ML-r2SCAN predicts that Hg₂Be₃Se₅ [C2, monoclinic] (remark: without LO-TO splitting) has a highest zone-center phonon of 531 cm⁻¹. ML-r2SCAN predicts that ordered Sn₀.₅Si₀.₅S₂ [I4̄, tetragonal] (remark: without LO-TO splitting) has a highest zone-center phonon of 525 cm⁻¹. ML-PBEsol+U predicts that Tc₃Ga₂O₈ [C2/m, monoclinic] (remark: without LO-TO splitting) has a highest zone-center phonon of 726 cm⁻¹. ML-r2SCAN+U gives ScFe₁₅O₂₄ [Pca2₁, orthorhombic] (remark: without LO-TO splitting) a highest zone-center phonon of 734 cm⁻¹. ML-r2SCAN+U predicts that CrYSeO₆ [P3̄1c, trigonal] (remark: without LO-TO splitting) has a highest zone-center phonon of 744 cm⁻¹. ML-PBE0 gives ordered Ba₀.₂₅Sr₁.₇₅AlSbO₆ [P4̄, tetragonal] (remark: without LO-TO splitting) a highest zone-center phonon of 823 cm⁻¹. ML-r2SCAN predicts that CuGa3P2Se2 [C2] (remark: without LO-TO splitting) has a highest zone-center phonon of 366 cm⁻¹. ML-r2SCAN predicts that BaY2Ge4O12 [Cmme] (remark: without LO-TO splitting) has a highest zone-center phonon of 893 cm⁻¹. ML-r2SCAN+U predicts that MnNi₂O₃ [C2/m, monoclinic] (remark: without LO-TO splitting) has a highest zone-center phonon of 515 cm⁻¹. ML-r2SCAN predicts that MoCo₃GaMg₃O₁₂ [R3, rhombohedral] (remark: without LO-TO splitting) has a highest zone-center phonon of 776 cm⁻¹. ML-r2SCAN predicts that normal spinel In₂MgS₄ (remark: without LO-TO splitting) has a highest zone-center phonon of 357 cm⁻¹. ML-r2SCAN predicts that V₃Cd₄KO₁₂ [Cc, monoclinic] (remark: without LO-TO splitting) has a highest zone-center phonon of 915 cm⁻¹. ML-r2SCANh predicts that ordered Hg₀.₇₅Zn₀.₂₅S [P4̄3m, cubic] (remark: without LO-TO splitting) has a highest zone-center phonon of 297 cm⁻¹. ML-r2SCAN gives AgSrSi₃ [I4mm, tetragonal] (remark: without LO-TO splitting) a highest zone-center phonon of 354 cm⁻¹. ML-r2SCAN0 predicts that Ca₈C₇O₂₃ [C2/c, monoclinic] (remark: without LO-TO splitting) has a highest zone-center phonon of 1602 cm⁻¹. ML-r2SCAN gives HgFe₂SiS₄ [Pc, monoclinic] (remark: without LO-TO splitting) a highest zone-center phonon of 493 cm⁻¹. ML-r2SCAN gives RaCa₆O₁₇P₄ [R3̄m, rhombohedral] (remark: without LO-TO splitting) a highest zone-center phonon of 1117 cm⁻¹. ML-r2SCAN gives Rh₄Ti₂HfSb₄ [I4̄2m, tetragonal] (remark: without LO-TO splitting) a highest zone-center phonon of 260 cm⁻¹. ML-r2SCANh gives Ta₄K₂O₁₁ [R3̄c, rhombohedral] (remark: without LO-TO splitting) a highest zone-center phonon of 935 cm⁻¹. ML-r2SCAN0 predicts that CsIF₄ [I4/mcm, tetragonal] (remark: without LO-TO splitting) has a highest zone-center phonon of 547 cm⁻¹. ML-r2SCAN predicts that BiNaCs₂F₆ [Aem2, orthorhombic] (remark: without LO-TO splitting) has a highest zone-center phonon of 439 cm⁻¹. ML-r2SCAN+rVV10 gives In₆Mg₆Se₁₀O₅ [P3̄m1, trigonal] (remark: without LO-TO splitting) a highest zone-center phonon of 653 cm⁻¹. ML-r2SCAN gives CsAg₄F₇ [P1̄, triclinic] (remark: without LO-TO splitting) a highest zone-center phonon of 435 cm⁻¹. ML-r2SCAN predicts that ScTc₂Ge₃Pd₂Pt [P6/mmm, hexagonal] (remark: without LO-TO splitting) has a highest zone-center phonon of 310 cm⁻¹.